Approximate values from a learned model for materials that may not exist (not calculations).

AlBiB$_2$O$_6$ [C2/c, monoclinic], (10$\bar{1}$)-oriented surface by ML-r2SCAN+rVV10 → ionization energy 6.7 eV
Sn$_2$Lu$_6$NaN$_9$ [P$\bar{3}$1m, trigonal], (11$\bar{2}$0)-oriented surface by ML-r²SCAN → ionization energy 3.7 eV
GeSe [P2$_1$/c, monoclinic], (010)-oriented surface by ML-r2SCAN+rVV10 → ionization energy 4.9 eV
CoAsP [P2$_1$/c, monoclinic], (210)-oriented surface by ML-r2SCAN+rVV10 → ionization energy 5.3 eV
C8H14F3PS [P-1], (001) surface by ML-r2SCAN+rVV10 → ionization energy 5.1 eV
BaNiO2 [Cmcm, orthorhombic], (010) facet by ML-r²SCAN → ionization energy 1.8 eV
PtVO4 [I41md], (103) surface by ML-r2SCAN+U+rVV10 → ionization energy 6.3 eV
Sr$_3$Ba$_2$Se$_{10}$O$_{25}$ [P3c1, trigonal], (01$\bar{1}$2)-oriented surface by ML-r²SCAN → ionization energy 6.1 eV
CaHfB$_2$O$_6$ [R$\bar{3}$, rhombohedral], (0001)-oriented surface by ML-r²SCAN → ionization energy 5.0 eV
FeMnP$_4$O$_{12}$ [C2/c, monoclinic], (100)-oriented surface by ML-r2SCAN+U+rVV10 → ionization energy 5.9 eV
C$_{12}$H$_{11}$N$_3$O [P2$_1$, monoclinic], (10$\bar{3}$)-oriented surface by ML-r²SCAN → ionization energy 5.4 eV
SnMn$_2$SiO$_6$ [P2$_1$2$_1$2, orthorhombic], (120)-oriented surface by ML-r²SCAN → ionization energy 5.0 eV
CuLaSeS [P2$_1$/c, monoclinic], (100)-oriented surface by ML-r²SCAN → ionization energy 5.1 eV
Ni$_2$Ge$_3$O$_8$ [C2/m, monoclinic], (001)-oriented surface by ML-r²SCAN → ionization energy 6.4 eV
SnSb$_4$Se$_8$ [F$\bar{4}$3m, cubic], (111)-oriented surface by ML-r²SCAN → ionization energy 5.1 eV
Ba$_2$GeTe$_2$S$_2$ [P2$_1$/m, monoclinic], (10$\bar{2}$)-oriented surface by ML-r2SCAN+D4 → ionization energy 4.4 eV
Ta2WMo2O14 [R-3m], (10-14) surface by ML-r2SCAN+rVV10 → ionization energy 8.2 eV
FeLa$_2$Te$_4$ [P2$_1$, monoclinic], (100)-oriented surface by ML-r2SCAN+rVV10 → ionization energy 4.8 eV
LiSb2F7 [Pnma], (010) surface by ML-r2SCAN+rVV10 → ionization energy 7.7 eV
As6BaO24Th4 [P-1, triclinic], (010) facet by ML-r²SCAN → ionization energy 7.2 eV
MoCaSr$_2$O$_6$ [Fm$\bar{3}$m, cubic], (110)-oriented surface by ML-r²SCAN → ionization energy 5.3 eV
HfRb$_2$S$_3$ [Cmcm, orthorhombic], (010)-oriented surface by ML-r²SCAN → ionization energy 4.0 eV
Mn$_2$Ba$_4$O$_7$ [Cmce, orthorhombic], (001)-oriented surface by ML-r²SCAN → ionization energy 3.4 eV
TiSc$_2$Na$_2$S$_6$ [C2/m, monoclinic], (100)-oriented surface by ML-r2SCAN+rVV10 → ionization energy 5.1 eV
W$_2$NaRb$_3$O$_8$ [P$\bar{3}$m1, trigonal], (0001)-oriented surface by ML-r²SCAN → ionization energy 6.1 eV
RbGaSiTe2Se2 [C2], (100) surface by ML-r2SCAN+rVV10 → ionization energy 5.4 eV
NH$_4$MgF$_3$ [P$\bar{4}$m2, tetragonal], (113)-oriented surface by ML-r2SCAN+rVV10 → ionization energy 7.9 eV
BaSb2Se4 [P2/m], (111) surface by ML-r²SCAN → ionization energy 4.8 eV
HfCaSrNaO$_4$F [P2$_1$/c, monoclinic], (11$\bar{1}$)-oriented surface by ML-r²SCAN → ionization energy 4.6 eV
ZnO [P63/mmc], (20-23) surface by ML-r²SCAN → ionization energy 5.5 eV
In$_2$O$_{13}$N$_4$ [C2/c, monoclinic], (11$\bar{1}$)-oriented surface by ML-r2SCAN+U+rVV10 → ionization energy 8.2 eV
CdCu$_2$SiSe$_3$S [Cm, monoclinic], (201)-oriented surface by ML-r2SCAN+rVV10 → ionization energy 5.2 eV